ML-r2SCAN+rVV10 predicts that ScZrIn2 (R-3m) has a volume-normalized absorption cross section of a small nanosphere in water (400–700 nm) of 15 μm²/μm³.
ML-r²SCAN predicts that CuTa5 (C2/m) has a volume-normalized absorption cross section of a small nanosphere in water (400–700 nm) of 15 μm²/μm³.